ML estimates

Compound, Space group, System, Theory, Remark, (−/0) CTL above the VBM [eV]
tetragonal Ga₂SbAs, I4̄2d, interstitial Sb, ML-r2SCAN+rVV10 with HSE06 band edges, further charges may be stable, 0.72
Rh₂O₃(II), -, N-on-O substitution, ML-r2SCAN with HSE06 band edges, further charges may be stable, 1.12
tetragonal InAlSb₂, I4̄2d, O-on-Sb substitution, ML-HSE06 hybrid DFT, further charges may be stable, 0.49
tetragonal GaKN₂, I4̄2d, interstitial N, ML-HSE06 hybrid DFT, further charges may be stable, 2.01
monoclinic SmY₇O₁₂, C2/c, Mg-on-Y substitution, ML-HSE06 hybrid DFT, further charges may be stable; 4f levels left out, 0.88
orthorhombic Cd₄Te₃S, Pmm2, Li-on-Cd substitution, ML-DD-RSH-CAM, further charges may be stable, 0.04
tetragonal MgZnO₂, P4/nmm, interstitial O, ML-r2SCAN with HSE06 band edges, further charges may be stable, 2.90
hexagonal AlN, P6₃mc, Mg-on-Al substitution, ML-PBE0, further charges may be stable, 1.01
orthorhombic CaBi₂Nb₂O₉, Cmc2₁, vacant Nb site, ML-DD-RSH-CAM, further charges may be stable, 1.92
cubic Ga₇AlSb₈, F4̄3m, Au-on-Al substitution, ML-HSE06 hybrid DFT, further charges may be stable, 0.14
monoclinic Sr₂InTaO₆, C2/m, Li-on-Sr substitution, ML-r2SCAN with HSE06 band edges, further charges may be stable, 0.99
monoclinic Zn₂AsPO₇, Cm, Al-on-As substitution, ML-DD-RSH-CAM, further charges may be stable, 2.58
monoclinic Bi₄Ti₃O₁₂, -, vanadium-on-Ti substitution, ML-HSE06 hybrid DFT, further charges may be stable, 2.57
monoclinic GaAl₃N₄, Cm, Mg-on-Ga substitution, ML-HSE06 hybrid DFT, further charges may be stable, 0.63
triclinic TlBO₂, P1̄, vacant Tl site, ML-r2SCAN with HSE06 band edges, further charges may be stable, 0.86
monoclinic K₃Al₂As₃, P2₁/m, Mg-on-Al substitution, ML-r2SCAN+rVV10 with HSE06 band edges, further charges may be stable, 0.32
trigonal SrSnTeO₆, P312, Li-on-Sr substitution, ML-r2SCAN with HSE06 band edges, further charges may be stable, 1.46
Na4MgSi2Se6, C2, N on Se's site, ML-HSE06 hybrid DFT, further charges may be stable, 0.89
MgGeP2, I-42d, Sb on Ge's site, ML-r2SCAN with HSE06 band edges, further charges may be stable, 1.88
orthorhombic LaAlO₃, Cmcm, Mg-on-La substitution, ML-r2SCAN with HSE06 band edges, further charges may be stable, 1.44
tetragonal Li₂MgZnAs₂, P4̄m2, vacant Zn site, ML-r2SCAN with HSE06 band edges, further charges may be stable, 0.04
hexagonal SrAgP, P6₃/mmc, Li-on-Sr substitution, ML-r2SCAN with HSE06 band edges, further charges may be stable, 0.00
monoclinic NaCdAlP₂, P2/m, Cr-on-Al substitution, ML-DD-RSH-CAM, further charges may be stable, 0.75
olivine-type MgAl₂S₄, -, Be-on-Al substitution, ML-r2SCAN with HSE06 band edges, further charges may be stable, 0.93
monoclinic SiSe₂, P2₁/c, vacant Se site, ML-r2SCAN+rVV10 with HSE06 band edges, further charges may be stable, 2.71
orthorhombic TlPO₂F₂, Cmcm, vacant O site, ML-r2SCAN with HSE06 band edges, further charges may be stable, 4.53
ZnAlPSe, R3m, C on P's site, ML-HSE06 hybrid DFT, further charges may be stable, 0.08
monoclinic CdSbP, C2, Se-on-P substitution, ML-r2SCAN+rVV10 with HSE06 band edges, further charges may be stable, 0.81
monoclinic RaSiN₂, C2/m, vacant Ra site, ML-r2SCAN with HSE06 band edges, further charges may be stable, 0.29
PrOBr, P4/nmm, Ca on Pr's site, ML-r2SCAN+rVV10 with HSE06 band edges, further charges may be stable; 4f levels left out, 0.76
monoclinic Ag₂CdSiSe₃S, Cm, Li-on-Cd substitution, ML-r2SCAN+rVV10 with HSE06 band edges, further charges may be stable, 0.08
monoclinic SrMgCdP₂, C2/m, P-on-Sr antisite, ML-DD-RSH-CAM, further charges may be stable, 0.99